Values estimated by a neural network for real and hypothetical materials (not simulated directly)

Calculations on P4/mmm CuAu(110) on Pnma Ca2Ge(001) with ML-r2SCAN+rVV10 (remark: this method failed a lab check) yield a work of separation of 2.06 J/m². Calculations on P6_3/mmc Ta4AlC3(0001) grown on F-43m ZrCoBi(100), lattice match 3 with ML-r2SCAN+rVV10 (remark: this method failed a lab check) yield a work of separation of 3.36 J/m². Calculations on Fm-3m KCl(100) grown on I-42d AgInTe2(110), lattice match 2 with ML-r2SCAN+rVV10 (remark: this method failed a lab check) yield a work of separation of 0.19 J/m². With ML-r2SCAN+rVV10, we obtain for I4/mmm Y2BiO2(001) grown on F-43m SiSn(110) (remark: this method failed a lab check) a work of separation of 2.39 J/m². Calculations on P6_3/mmc Hf(0001) grown on P4/mmm FePt(101) with ML-r2SCAN+rVV10 (remark: this method failed a lab check) yield a work of separation of 4.75 J/m². With ML-r2SCAN+rVV10, we obtain for Fm-3m LiI(110) grown on Fm-3m NaH(100) (remark: this method failed a lab check) a work of separation of 0.27 J/m². With ML-r2SCAN+rVV10, we obtain for Immm V3B4(001) grown on Pm-3m PaIr3(100) (remark: this method failed a lab check) a work of separation of 5.89 J/m². Calculations on Fm-3m Cu(111) grown on P6_3/mcm Sc5Ge3(10-10) with ML-r2SCAN+rVV10 (remark: this method failed a lab check) yield a work of separation of 2.99 J/m². With ML-r2SCAN+rVV10, we obtain for P63/m PrBr3(10-10) on Fm-3m CaTe(100) (remark: this method failed a lab check) a work of separation of 0.23 J/m². Calculations on P2/c Lu2WO6(001) grown on Fm-3m CaS(100) with ML-r2SCAN+rVV10 (remark: this method failed a lab check) yield a work of separation of 1.19 J/m². With ML-r2SCAN+rVV10, we obtain for P6_3/mmc WSe2(0001) grown on R-3m NaTlO2(10-14) (remark: this method failed a lab check) a work of separation of 0.40 J/m². Calculations on Amm2 KNbO3(010) grown on Fd-3m Ge(100) with ML-r2SCAN+rVV10 (remark: this method failed a lab check) yield a work of separation of 0.97 J/m². With ML-r2SCAN+rVV10, we obtain for C2/c SrSiO3(10-1) on Pnma GeSe(100) (remark: this method failed a lab check) a work of separation of 0.38 J/m². Calculations on R-3c Al6Ge5(10-11) on R-3c Ti2O3(0001) with ML-r2SCAN+rVV10 (remark: this method failed a lab check) yield a work of separation of 1.98 J/m². With ML-r2SCAN+rVV10, we obtain for P4/mmm TiAl(001) grown on Fd-3m ZnAl2S4(100) (remark: this method failed a lab check) a work of separation of 2.89 J/m². With ML-r2SCAN+rVV10, we obtain for Pmmn Cu3Ge(100) grown on R-3m CdCN2(01-12) (remark: this method failed a lab check) a work of separation of 0.75 J/m². With ML-r2SCAN+rVV10, we obtain for Pm-3m CsPbBr3(100) grown on P4_2/mnm SnO2(110) (remark: this method failed a lab check) a work of separation of 0.89 J/m². Calculations on Fm-3m ScB12(111) on R-3m TlSbTe2(01-12), fit 2 with ML-r2SCAN+rVV10 (remark: this method failed a lab check) yield a work of separation of 1.35 J/m². Calculations on R-3m Al4C3(0001) grown on F-43m BAs(100) with ML-r2SCAN+rVV10 (remark: this method failed a lab check) yield a work of separation of 1.33 J/m². Calculations on P4/nmm Ta2Se(001) grown on P6_3/mmc SrAgP(10-10) with ML-r2SCAN+rVV10 (remark: this method failed a lab check) yield a work of separation of 0.45 J/m². With ML-r2SCAN+rVV10, we obtain for Fd-3m ZnCr2O4(100) grown on P4_2/mnm MoO2(101) (remark: this method failed a lab check) a work of separation of 2.99 J/m². Calculations on Im-3m Nb(110) grown on Fm-3m TiN(100), lattice match 2 with ML-r2SCAN+rVV10 (remark: this method failed a lab check) yield a work of separation of 2.72 J/m². With ML-r2SCAN+rVV10, we obtain for Pnma Sb2S3(100) on P21/c LaTaO4(100) (remark: this method failed a lab check) a work of separation of 0.47 J/m². With ML-r2SCAN+rVV10, we obtain for I-42d CuGaS2(101) grown on I-42d MgSiAs2(110) (remark: this method failed a lab check) a work of separation of 0.96 J/m². With ML-r2SCAN+rVV10, we obtain for R-3m CaCN2(11-20) grown on I-42d ZnSnSb2(100) (remark: this method failed a lab check) a work of separation of 0.44 J/m². With ML-r2SCAN+rVV10, we obtain for Pnnm PtO2(100) on P31c Si3N4(10-10) (remark: this method failed a lab check) a work of separation of 2.96 J/m². With ML-r2SCAN+rVV10, we obtain for P-3m1 ZrTe2(0001) grown on R-3m NaYS2(0001), lattice match 4 (remark: this method failed a lab check) a work of separation of 0.29 J/m². Calculations on R-3c NaNO3(10-14) grown on Fddd Ag2SO4(111) with ML-r2SCAN+rVV10 (remark: this method failed a lab check) yield a work of separation of 0.55 J/m². With ML-r2SCAN+rVV10, we obtain for P6_3/m Nb3Te4(10-10) grown on I-42d AgInTe2(110) (remark: this method failed a lab check) a work of separation of 0.82 J/m². With ML-r2SCAN+rVV10, we obtain for Fm-3m TiN(100) grown on P2_1/m In6S7(101) (remark: this method failed a lab check) a work of separation of 0.77 J/m². With ML-r2SCAN+rVV10, we obtain for Fm-3m Cu(100) grown on R-3m NaN3(01-12) (remark: this method failed a lab check) a work of separation of 0.43 J/m². Calculations on Fm-3m SrO(100) grown on P6_3/mmc MoSe2(0001) with ML-r2SCAN+rVV10 (remark: this method failed a lab check) yield a work of separation of 0.41 J/m².